Estimates, from a fitted model

Columns: ML-estimated c-axis length [nm]; ML-estimated bulk modulus B [GPa]
CoAl6H9C3 (No. 148), 1.231 55
potassium germanium iodide (No. 160), 1.191 13
SrCu4In2 (R-3m), 1.277 74
La2Ni9N (No. 191), 0.659 140
PrAgMgSb2 (No. 164), 0.678 51
ScSiP3O11 (No. 167), 1.213 71
SrP2C2O2 (No. 161), 1.290 35
TmMgGaS4 (No. 166), 1.935 66